Estimates from a network trained on simulations for real and hypothetical materials (not simulated directly)

tetragonal Sc2Ti2Ge2N (I4/mmm); ML-r2SCAN; smallest principal plasma frequency: 2.24 eV
tetragonal LaScIn (P4/nmm); ML-r2SCAN; smallest principal plasma frequency: 1.45 eV
orthorhombic Y3Cu6In5 (Immm); ML-r2SCAN; smallest principal plasma frequency: 3.18 eV
orthorhombic Sc2PdCuMg4 (Amm2); ML-r2SCAN; smallest principal plasma frequency: 3.14 eV
monoclinic Ho4BiYb2Te (P2/m); ML-r2SCAN+rVV10; smallest principal plasma frequency: 1.34 eV
tetragonal CoAlPb4 (P4/mmm); ML-r2SCAN; smallest principal plasma frequency: 3.92 eV
tetragonal Sr4Mo5Zn (P4/mmm); ML-r2SCAN; smallest principal plasma frequency: 0.90 eV
rhombohedral Y2TiPd5Ru3Pt6Au (R3m); ML-r2SCAN; smallest principal plasma frequency: 1.99 eV
tetragonal RuPt6Mg (P4/mmm); ML-r2SCAN; smallest principal plasma frequency: 4.08 eV
CrMn5Co2 (I4/mmm); ML-r2SCAN; smallest principal plasma frequency: 2.53 eV
orthorhombic Y11Ni4In9 (Cmmm); ML-r2SCAN; smallest principal plasma frequency: 1.52 eV
hexagonal La2YZn2Sn5 (P6/mmm); ML-r2SCAN; smallest principal plasma frequency: 2.46 eV